# Learned estimates of DFT results for possibly hypothetical materials (not simulated directly)

Mg₄PdCu intermetallic (space group I422, No. 97) / ML-r2SCAN / room-temperature resistivity: 6.9 μΩ-cm
KH₂VO₄ (space group Fdd2, No. 43), (100) face, from the bulk band edges / ML-r2SCAN / ionisation energy: 7.33 eV
YB₆ (111) (calcium hexaboride structure)/Pb (001) interface / ML-r2SCAN+rVV10 (remark: this method failed a lab check) / work of separation: 0.74 J/m²
amorphous Al59Ba33La8 oxynitride with 11% N / ML-r2SCAN with HSE06's shift (remark: a learned potential made the glass; this method failed a lab check) / predicted Tauc gap: 4.35 eV